According to ML-r2SCAN+rVV10, the (010) surface of K$_{2}$ZrO$_{3}$ (space group Cmc2$_{1}$, no. 36) has an ionization energy of 3.87 eV.
At the ML-r2SCAN+rVV10 level, the (100) surface of Mg$_{5}$Al$_{4}$Ga$_{4}$S$_{17}$ (space group I$\bar{4}$, no. 82) shows an ionization energy of 6.43 eV.
At the ML-r2SCAN meta-GGA level, the (10$\bar{1}$1) surface of Rb$_{3}$K$_{3}$P$_{2}$ (space group P3m1, no. 156) shows an ionization energy of 1.68 eV.
At the ML-r2SCAN meta-GGA level, the (105) surface of SrMg2Hf2O7 (space group I4/mmm) shows an ionization energy of 5.53 eV.